Surrogate-model predictions

At the surrogate HSE06 level, the nearest-neighbour configuration of one Fe atom in an interstitial position and the Ga_Si substitutional defect in 4H-SiC (remark: shallow levels aren't counted) shows a distance of the 0/-1 level below the conduction band of 0.41 eV.
At the ML-predicted r2SCAN level, Re_Hf–V_Hf pair with charge -1 in HfO2 (Pca21) (polar orthorhombic) shows a hopping barrier for long-range diffusion of 3.2 eV.
At the estimated r2SCAN level, interstitially diffusing C in the -2 charge state in zinc-blende GaSb shows a migration barrier of 0.72 eV.
According to surrogate HSE06, the V_O defect with Sn on the Si sublattice as its nearest neighbour in Si2N2O (Cmc21) has a binding energy for all-neutral constituents of 1.88 eV.
At the ML-HSE06 level, O occupying one Si site next to Ge occupying one Si site in silicon shows a binding energy of the complex formed via Ge_Si(0) + O_Si(0) → Ge_Si–O_Si(0) of 0.45 eV.
According to ML-HSE06, the 1NN complex of the Nb_B substitutional defect with the C-on-N substitution in bulk hexagonal BN has a fixed-charge binding energy (q = +1) of 2.75 eV.
At the ML-predicted r2SCAN level, Mn substituting Ti and migrating via a Ti vacancy, q = -1 in TiO2 (I41/amd) (anatase) shows a migration barrier of 2.44 eV.
According to ML-predicted r2SCAN, the +1 state of interstitially diffusing Re in In0.5Ga0.5As, with In and Ga in alternate (001) planes (the real alloy is mostly random) has a migration barrier of 0.79 eV.
According to ML-predicted HSE06, substitutional Cl on the N site and a single Na interstitial side by side in wurtzite AlN (P63mc) (remark: shallow levels aren't counted) has a ε(+3/+1) − E_V of 3.87 eV.
At the ML-estimated HSE06 level, Cu_int^+1 in HfZrO4 (ordered ferroelectric) shows an activation energy for migration of 1.15 eV.
According to ML-HSE06, Mg on Ga's site next to W on Ga's site in zinc-blende GaP (remark: shallow levels aren't counted) has a distance of the +1/0 level below the conduction band of 1.36 eV.
At the ML-estimated HSE06 level, interstitial Li beside a Fe atom occupying a Mg site in periclase (MgO) shows a binding energy (positive if they attract) (between neutral defects) of 1.31 eV.
At the ML-estimated r2SCAN level, Bi atom at an interstitial site in charge state +5 in Al2O3 (θ-phase) shows a rate-limiting migration barrier of 2.56 eV.
According to estimated r2SCAN, interstitially diffusing In with charge +3 in rutile GeO2 has a hopping barrier for long-range diffusion of 0.57 eV.
At the ML-HSE06 level, the 1NN complex of Be substituting for Ga with the W_Ga substitutional defect in wurtzite GaN (P63mc) shows a complex binding energy for total charge +2 of 1.47 eV.
At the ML-estimated HSE06 level, the first-neighbour pair formed by a single H interstitial and the Ru-on-C substitution in diamond shows a binding energy (positive if they attract) (Ru_C(+1) + H_i(0) → Ru_C–H_i(+1)) of 2.9 eV.
According to ML-HSE06, a single Na atom replacing Zr and Hf substituting for Zr side by side in baddeleyite (ZrO2) has a binding energy at E_F = mid-gap of 0.04 eV.
According to ML-HSE06, the first-neighbour pair formed by Sr on the Si sublattice and the Be interstitial in β-Si3N4 has a binding energy of the pair in charge state 0 of 3.82 eV.